Calculated results with some random noise added

We ran approximate HSE06 on a vacancy left by a missing O atom next to substitutional Ca on the Hf site in baddeleyite-type HfO2 and found that its energy gain upon Ca_Hf(-2) + v_O(+2) → Ca_Hf–v_O(0) is 1.88 eV.
We ran approximate HSE06 on one B atom in place of a host Si atom and Ti occupying one Si site on neighbouring sites in beta-Si3N4 and found that its binding energy at E_F = mid-gap is 0.33 eV.
When the nearest-neighbour pair of the O vacancy and a single Si atom replacing Al in θ-Al2O3 is calculated with approximate HSE06, the transition level above valence band (+1/0) is 5.25 eV.
When Sc replacing a Ga atom beside F replacing a N atom in wurtzite GaN [P63mc] is calculated with approximate HSE06, the binding energy (positive if they attract) (between neutral defects) is 0.68 eV.
We ran approximate HSE06 on a complex of substitutional Sc on the Zr sublattice and a missing O atom in monoclinic ZrO2 [P21/c] and found that its energy of the +2/+1 transition above the valence band top is 0.57 eV.
We ran approximate HSE06 on the P_Si substitutional defect and the V_Si defect side by side in hafnon, HfSiO4 (remark: P_Si–v_Si can rearrange into a lower defect; v_Si(0) can rearrange into a lower defect; v_Si can rearrange into a lower defect) and found that its binding energy (positive if they attract) (between neutral defects) is 4.64 eV.
When Ta at a site normally held by Hf paired with the La_Hf substitutional defect at nearest-neighbour distance in Hf0.5Zr0.5O2 in hafnia's polar orthorhombic form, with Hf and Zr in alternate (001) planes is calculated with approximate HSE06 (remark: some electrons of La_Hf–Ta_Hf(-3) may be the host's own; some electrons of La_Hf–Ta_Hf(-4) may be the host's own), the ε(-3/-4) above the valence band maximum is 5.72 eV.
When a complex of an arsenic-on-silicon substitution and a vanadium-on-silicon substitution in 4H-SiC is calculated with approximate hybrid DFT (HSE06), the binding energy (positive if they attract) (Fermi level at the conduction band's bottom) is 0.4 eV.